formula & space group & case & method & remark & result \\
\hline
AgCdBeAlS4 & I-4, #82 & palladium replacing silver & an ML model of the study of a defect (r²SCAN+rVV10, against HSE06's band edges) & further charges may be stable & defect's formation energy in mid-gap, under the growth that favours it 1.09 eV \\
Si0.96875Sn0.03125/Si0.4375Ge0.5Sn0.0625 (substrate: Si(001)) & - & - & ML-HSE06 + spin-orbit coupling & this method failed a lab check & hole barrier from the first layer into the second -0.61 eV \\